Surrogate-model predictions for real and hypothetical materials (not calculations)

[ML-r2SCAN meta-GGA] RuSb (space group Pnma, orthorhombic): shear modulus G = 64 GPa